These notes report only estimates from a machine-learned model of what the named methods would give, not calculations or measurements. Some random noise has been added.

For Y substituting for Si and one Mo atom in place of a host Si atom side by side in silicon (remark: all defects neutral), the defect-pair binding energy at the ML-estimated HSE06 level of theory is 2.7 eV.
Question: For Sb(0001) on Si-ended CoSi(111) (FeSi structure) with 7.5 atoms/nm² of S trapped beneath the film (remark: this method has passed no lab check, and failed one on pairs that react), what is the work of separation (relaxed, with the impurity staying on whichever surface gives the lower energy) in ML-estimated r2SCAN+rVV10? Answer: 0.2 J/m².
[ML-estimated HSE06] The binding energy (neutral pair relative to its separate neutral parts, positive if bound) for a single Bi atom replacing Cd as a nearest neighbour of the H_i defect in zinc-blende CdTe is 1.13 eV.
The ML-estimated HSE06 functional places the pair stabilization energy (energy saved by combining two neutral defects into a neutral complex) for Ge (Fd-3m) containing Be on the Ge sublattice and B occupying one Ge site as nearest neighbours at about 0.1 eV.
The ML-estimated r2SCAN value of the segregation energy (minimum dopant energy over interface sites minus its energy within the semiconductor) for the Nb_i defect where PdSi (MnP type) meets Si(110) (remark: an idealized interface) is about -1.86 eV.
Question: For the Pt(111)/andalusite-type Al2SiO5(101) junction incorporating 0.42 ML of S (remark: this method failed a lab check: a work of adhesion's change between two substrates), what is the work of separation (relaxed separated slabs minus the joined interface, per unit area, with the impurity on its preferred side) in ML-estimated r2SCAN+rVV10? Answer: about 0.8 J/m².
ML-estimated r2SCAN predicts the segregation energy (dopant energy at the best interface site minus that inside the semiconductor) for a single Zr interstitial at the plane of contact between amorphous Al2Hf2O7 and Si(001) (remark: an idealized interface; a learned potential made the glass) to be about -2.2 eV.
System: a single Sc interstitial sitting between the Sr5Si3 film and the SiGe(001) surface (remark: an idealized interface); functional: ML-estimated r2SCAN; interfacial segregation energy (energy at the preferred interface site, taking the semiconductor interior as zero): -1.4 eV.
Result for the nearest-neighbour pair of Si at a site normally held by O and one H atom in an interstitial position in GeO2 (P3121) (remark: all defects neutral), ML-estimated HSE06 level, defect-pair binding energy: 2.6 eV.
In ML-estimated HSE06, the pairwise binding energy associated with a complex of one Cl atom in an interstitial position and a single Si atom replacing S at nearest-neighbour separation in zinc-blende ZnS (remark: all defects neutral) is about 2.9 eV.
The interface segregation energy for the Li interstitial at the interface of Al on Si(001) (remark: an idealized interface), according to ML-estimated r2SCAN, is -0.7 eV.
When the Ba(110)/rock salt-type VC(110) interface after the addition of 1.50 ML of F (remark: not checked against measurements) is treated with ML-estimated r2SCAN, the film-substrate work of separation (including relaxation, with the impurity remaining on the surface where it is more stable) is about 1.8 J/m².
With ML-estimated HSE06, the binding energy (drop in energy from two distant neutral defects to one neutral pair) for the nearest-neighbour pair of the B interstitial and an interstitial Ag atom in HfZrO4 (Pc) is 0.4 eV.
According to ML-estimated HSE06, the interstitial binding energy (relative to the existing neutral cluster and a distant neutral interstitial, positive if bound) for an extra Cl atom between lattice sites bound to a vacancy decorated with two Ge on adjacent substitutional sites in Si equals 3.57 eV.
Evaluating the work of separation after relaxation for a film of TiN(001) on ζ-Fe2N-type Mo2C(111) with Mn at 13.6 atoms per nm² at the interface (remark: this method has passed no lab check, and failed one on pairs that react) with ML-estimated r2SCAN+rVV10 gives 4.5 J/m2.
Result for the Pt_Y substitutional defect immediately neighbouring the Te_O substitutional defect in Y2O3, ML-estimated HSE06 level, neutral-pair binding energy (positive when the pair is more stable than its separate neutral parts): about 1.9 eV.
With the ML-estimated r2SCAN functional, the solute segregation energy (energy with the dopant at its preferred interface site less that with it in the semiconductor) for the B-on-Si substitution at the interface of SiGe3(001) with an overlayer of amorphous Dy0.6Hf0.4O1.7 (remark: an idealized interface; a learned potential made the glass) works out to -0.5 eV.
For a pair of adjacent defects in Ge (Fd-3m) comprising substitutional Zn and the Sn_Ge substitutional defect, the defect-pair binding energy (all species neutral, positive for attraction) expected from ML-estimated HSE06 is about 0.1 eV.
